Estimated by a model fitted to DFT

Q: What does estimated r2SCAN+rVV10 give for cubic CoSi(110) grown on cubic Li2Se(110) (remark: this method failed a lab check: work of separation)?
A: The work of separation is 1.03 J/m2.

Task: estimate the estimated r2SCAN+rVV10 result for tetragonal Hf5Te4(110) grown on orthorhombic Rb2ZnCl4(010) (remark: this method failed a lab check: work of separation).
Answer: work of separation 0.45 J/m2

Task: estimate the estimated r2SCAN+rVV10 result for orthorhombic CaSO4(100) grown on orthorhombic LaOS(110).
Answer: work of separation 0.75 J/m2

Task: estimate the estimated r2SCAN+rVV10 result for orthorhombic RuB2(001) grown on monoclinic HfTe3(001).
Answer: work of separation 1.53 J/m2